# Neural-network predictions for materials that may not exist (not first-principles results)

When interstitial O in ErNi2ScO5 [Pmc21] is calculated with ML-DD-RSH-CAM (remark: further charges may be stable; 4f levels left out), the transition level above valence band (+1/0) is 1.10 eV.
We ran ML-r2SCAN with HSE06 band edges on As on C's site in K2C2 [I41/acd] (remark: further charges may be stable) and found that its transition level above valence band (+1/0) is 2.40 eV.
We ran ML-DD-RSH-CAM on substitutional Mg on the Ra site (Mg_Ra) in rhombohedral BiInRa3O6 [R-3c, no. 167] (remark: further charges may be stable) and found that its transition level above valence band (+1/0) is 0.80 eV.
We ran ML-HSE on Zn vacancy in ZnO [P63mc] (remark: further charges may be stable) and found that its transition level above valence band (+1/0) is 0.30 eV.
We ran ML-r2SCAN with HSE06 band edges on an interstitial H atom (H_i) in hexagonal tungsten bronze-type AlF3 (remark: further charges may be stable) and found that its transition level above valence band (+1/0) is 6.90 eV.
We ran ML-r2SCAN with HSE06 band edges on substitutional Br on the S site (Br_S) in cubic RuS2 [Pa-3, no. 205] (remark: further charges may be stable) and found that its transition level above valence band (+1/0) is 1.60 eV.
When substitutional F on the Se site (F_Se) in tetragonal SrSe3 [P-421m, no. 113] is calculated with ML-r2SCAN with HSE06 band edges (remark: further charges may be stable), the transition level above valence band (+1/0) is 0.49 eV.
When a P-on-Al antisite defect (P_Al) in orthorhombic Al4MgSiP6 [C222, no. 21] is calculated with ML-HSE (remark: further charges may be stable), the transition level above valence band (+1/0) is 1.54 eV.
We ran ML-HSE on substitutional F on the Te site (F_Te) in orthorhombic Ni3Ta2Te8 [Pbam, no. 55] (remark: further charges may be stable) and found that its transition level above valence band (+1/0) is 0.31 eV.
We ran ML-HSE on substitutional P on the S site (P_S) in cubic NbAg3S4 [P-43m, no. 215] (remark: further charges may be stable) and found that its transition level above valence band (+1/0) is 0.08 eV.
We ran ML-r2SCAN with HSE06 band edges on substitutional Pm on the Ca site (Pm_Ca) in monoclinic AcCa2SbO6 [Pc, no. 7] (remark: further charges may be stable; 4f levels left out) and found that its transition level above valence band (+1/0) is 4.85 eV.
We ran ML-r2SCAN with HSE06 band edges on substitutional Sr on the Ag site (Sr_Ag) in trigonal InScAg2O4 [P-3m1, no. 164] (remark: further charges may be stable) and found that its transition level above valence band (+1/0) is 2.12 eV.
We ran ML-HSE on substitutional Li on the Mg site (Li_Mg) in tetragonal Bi2MgO4 [P42/mbc, no. 135] (remark: further charges may be stable) and found that its transition level above valence band (+1/0) is 0.31 eV.
When substitutional O on the Bi site (O_Bi) in monoclinic Bi2Ca6AsP [P21/c, no. 14] is calculated with ML-r2SCAN+rVV10 with HSE06 band edges (remark: further charges may be stable), the transition level above valence band (+1/0) is 1.11 eV.
When substitutional Cl on the O site (Cl_O) in rhombohedral Ba4Ti3VB8O24 [R-3c, no. 167] is calculated with ML-HSE (remark: further charges may be stable), the transition level above valence band (+1/0) is 1.93 eV.
We ran ML-DD-RSH-CAM on substitutional F on the O site (F_O) in monoclinic V2O5 [Cc, no. 9] (remark: further charges may be stable) and found that its transition level above valence band (+1/0) is 2.35 eV.